None of the values below was calculated or measured; each is a machine-learned estimate of what the named method would yield. Some random noise has been added.

For a system consisting of substitutional Zr on the Al site next to substitutional Sb on the Al site in θ-Al<sub>2</sub>O<sub>3</sub>, the ML-predicted hybrid DFT (HSE06) pair binding energy (> 0 is attractive) for neutral pair from neutral constituents is 1.1 eV.
In the case of P on O's site next to Re on Al's site in theta-Al2O3 (C2/m), the binding energy (positive if they attract) (between neutral defects) from ML-predicted hybrid DFT (HSE06) is 2.2 eV.
The predicted relaxed work of separation (cost per unit area of detaching the film, with the impurity on the more favourable face) for the Ir (111)/β-YF3-structured YF<sub>3</sub> (111) junction incorporating 6.7e14 atoms/cm² of Cl (remark: not checked against measurements), using ML-predicted DFT (r2SCAN), is about 0.1 J/m2.
Question: For Mg (0001) on rock salt-structured ZrC (001) with 14.0 atoms/nm² of O trapped beneath the film (remark: this method has passed no lab check, and failed one on pairs that react), what is the relaxed adhesion energy (work per area to split the interface, minimized over which surface keeps the impurity) in ML-predicted r²SCAN+rVV10? Answer: 0.48 J/m2.
The value we adopt for the ML-predicted hybrid DFT (HSE06) pairing energy (neutral defects, positive = bound) of As on Si's site next to Cd on Si's site in diamond cubic Si (Fd-3m) is 1.5 eV.
This section concerns a substitutional Pt impurity at the Si site adjacent to an interstitial Al atom in zinc-blende GeSi (ordered alloy structure), whose complex binding energy for neutral pair from neutral constituents (positive = bound) in ML-predicted hybrid DFT (HSE06) is about 2.35 eV.
Modelling the Hf interstitial at the boundary between Si (001) and a film of AuAl<sub>2</sub> (fluorite type) (remark: an idealized interface) with ML-predicted DFT (r2SCAN), one finds that the dopant segregation energy is about -1.9 eV.
Turning to the vanadium interstitial at the interface between Co and Ge (110) (remark: an idealized interface), the ML-predicted DFT (r2SCAN) bulk-to-interface transfer energy (dopant energy at the best interface site minus that in the semiconductor) amounts to -4.6 eV.
In the case of the Rh<sub>2</sub>Si/Si (111) interface with a single Cr interstitial (remark: an idealized interface), the dopant segregation energy (best interface site relative to the semiconductor interior, negative if the interface is preferred) from ML-predicted DFT (r2SCAN) is -1.99 eV.
The ML-predicted hybrid DFT (HSE06) value of the association energy for neutral pair from neutral constituents (energy released on pairing) for a Br–Hf defect pair (Br(Ge)–Hf(Si)) in zincblende SiGe (F-43m, #216, alloy with ordered site occupancy) is about 1.9 eV.
The ML-predicted hybrid DFT (HSE06) prediction for the binding energy (positive if they attract) (between neutral defects) of the Ti_i-Si_O associate in anatase TiO2 is 0.0 eV.
